Values estimated by a neural network for real and hypothetical materials (not calculations).

tetragonal Ca4Cu3V (space group P4/mmm) by ML-DFT-r2SCAN -> volume 23.6 Å³ per atom
tetragonal CaCoCuZn (space group P4mm) by ML-DFT-r2SCAN -> volume 17.2 Å³ per atom
trigonal AcIMoO6 (space group P312) by ML-DFT-r2SCAN -> volume 16.2 Å³ per atom
Ba4SbBr5 (space group Immm) by ML-DFT-r2SCAN -> volume 43.0 Å³ per atom
hexagonal zirconium dichloride (ZrCl2) (space group P63/mmc) by ML-rev-vdW-DF2 -> volume 21.8 Å³ per atom
triclinic Ge2O5Ta (space group P-1) by ML-DFT-r2SCAN -> volume 13.9 Å³ per atom
tetragonal Cl8Mg2Zn (space group P4/mmm) by ML-DFT-r2SCAN -> volume 25.9 Å³ per atom
orthorhombic Ba4Cl5Sb (space group Immm) by ML-r²SCAN+rVV10 -> volume 37.2 Å³ per atom
orthorhombic Hf2PdRb2 (space group Immm) by ML-r²SCAN+rVV10 -> volume 33.8 Å³ per atom
orthorhombic Ca2NiSn3 (space group Fmmm) by ML-DFT-r2SCAN -> volume 26.0 Å³ per atom
trigonal Eu14O42Rh2W15 (space group P3m1) by ML-DFT-r2SCAN -> volume 13.5 Å³ per atom
hexagonal F9Mg3Rb (space group P6/mmm) by ML-DFT-r2SCAN -> volume 13.7 Å³ per atom
monoclinic F7SnYb (space group P21) by ML-DFT-r2SCAN -> volume 14.4 Å³ per atom
triclinic CoRuSe4 (space group P-1) by ML-DFT-r2SCAN -> volume 18.1 Å³ per atom
orthorhombic lanthanum disulfide (LaS2) (space group Immm) by ML-r²SCAN+rVV10 -> volume 25.9 Å³ per atom
orthorhombic C3Ni3Pd4Pt2Ti7 (space group Pmc21) by ML-DFT-PBEsol -> volume 12.8 Å³ per atom